Estimated by a model fitted to DFT

| Crystal | Symmetry | Case | Functional | Remark | Result |
|---|---|---|---|---|---|
| α-Al2O3 | R-3c | Fe on Al's site next to N on O's site | ML-estimated HSE06 | - | binding energy (positive if they attract) (Fe_Al(0) + N_O(+2) → Fe_Al–N_O(+2)) 0.81 eV |
| 4H-carborundum | - | Sb_C-In_Si complex | estimated HSE06 | shallow levels aren't counted | transition level below conduction band (+1/0) 2.4 eV |
| monoclinic hafnium dioxide | P2₁/c | migration of the N interstitial, q = +1 | ML-estimated r2SCAN | - | migration barrier 2.37 eV |